Output of a DFT surrogate for possibly hypothetical materials.

amorphous La58Hf18Pb16Si8 oxide; ML-r²SCAN+rVV10 (remark: a learned potential made the glass); Young's modulus E 75 GPa
amorphous Ca25Ni34Zr32B9; ML-DFT (r2SCAN) (remark: a learned potential made the glass; the modulus is about 15% above a fully relaxed glass's); Young's modulus E 48.3 GPa
amorphous Se-S-Ge (27 at.% S and 15 at.% Ge, balance Se); ML-r²SCAN+rVV10 (remark: a learned potential made the glass); Young's modulus E 11.5 GPa
amorphous Zr₁₇.₆Sr₁₄.₅Bi₁₁.₉O₃₃.₁N₂₃; ML-r²SCAN+rVV10 (remark: a learned potential made the glass); Young's modulus E 70 GPa
amorphous Hf86Fe8Al6 oxynitride with 78% N; ML-r²SCAN+rVV10 (remark: a learned potential made the glass); Young's modulus E 170 GPa
amorphous (Nb₀.₆₁Ta₀.₃₉)₂O₅; ML-r²SCAN+rVV10 (remark: a learned potential made the glass); Young's modulus E 73 GPa
amorphous La57Al34Zn9 oxide; ML-r²SCAN+rVV10 (remark: a learned potential made the glass); Young's modulus E 88 GPa
amorphous Al-Se-Ge-As (32 at.% Se, 18 at.% Ge and 12 at.% As, balance Al); ML-r²SCAN+rVV10 (remark: a learned potential made the glass); Young's modulus E 58 GPa